Estimates for ideal, clean interfaces

* Fm-3m Rh(110) on Pm-3m HoHg(111): surrogate r2SCAN+rVV10 work of separation 4.3 J/m²
* Pm-3m MgAg(110) on Ia-3 Pr2O3(110): surrogate r2SCAN+rVV10 (remark: this method failed a lab check: work of separation) work of separation 1.1 J/m²
* P63/mcm Y5Si3(10-10) on Fm-3m Cu(100): surrogate r2SCAN+rVV10 work of separation 3 J/m²
* RuAl(110) on Sr-ended SrVO3(001) (cubic perovskite structure): surrogate r2SCAN+rVV10 (remark: this method has passed no lab check, and failed one on pairs that react) work of separation 1 J/m²
* bct In(101) grown on orthorhombic RuAs2(010): surrogate r2SCAN+rVV10 (remark: this method failed a lab check: work of separation) work of separation 1.4 J/m²
* P63/mmc Ti2AlC(0001) on Cmcm ScGe(111): surrogate r2SCAN+rVV10 work of separation 3.3 J/m²
* Fm-3m Al(111) on P63/mmc LaSeF(0001): surrogate r2SCAN+rVV10 (remark: this method failed a lab check: work of separation) work of separation 0.7 J/m²
* hexagonal Re(10-10) grown on cubic PtSn2(110): surrogate r2SCAN+rVV10 work of separation 2.8 J/m²
* P-6m2 WC(11-20) on Pm-3m ZrIr3(110): surrogate r2SCAN+rVV10 work of separation 5.4 J/m²
* cubic Mo3Si(100) grown on tetragonal MoSi2(001): surrogate r2SCAN+rVV10 work of separation 4.2 J/m²
* rhombohedral Ni3Se2(10-11) grown on rhombohedral Sb(01-15): surrogate r2SCAN+rVV10 work of separation 0.7 J/m²
* La(111)/4H-structured SiC(10−10) stack: surrogate r2SCAN+rVV10 (remark: this method failed its lab check) work of separation 3.3 J/m²